Formula & Space group & System & Method & Remark & Result \\
\hline
(100)-oriented wurtzite-derived Mg2PN3 surface & - & - & ML-r2SCAN & - & ionisation energy 3.8 eV \\
(0001)-oriented Pr2SeS2 surface & P-3m1, trigonal & - & ML-r2SCAN & 4f levels left out & ionisation energy 6.4 eV \\
(110)-oriented NaO2Zn4 surface & P4_2/mnm, tetragonal & - & ML-r2SCAN & - & surface energy per unit area 0.6 J m⁻² \\
AlRa3Sb2O9 & P-3m1, trigonal & - & ML-r2SCAN & - & formation enthalpy -2.5 eV atom⁻¹ \\
K2La2HfO6 & C2/m & - & ML-HSE06 & - & estimated band gap 5.4 eV \\
ScNa2Si4O10F & I4/m, tetragonal & - & ML-r2SCAN & without LO-TO splitting & top zone-centre optical mode 1154 cm⁻¹ \\
SnMgAs2 & I-42d, tetragonal & Sb dopant on a Sn site & ML-HSE06 & further charges may be stable & donor level (+1/0) above Ev 1.2 eV \\
non-crystalline Ti0.61Y0.24Si0.15O1.88 & - & - & ML-r2SCAN & a learned potential made the glass & estimated Eg including tail states 3.1 eV \\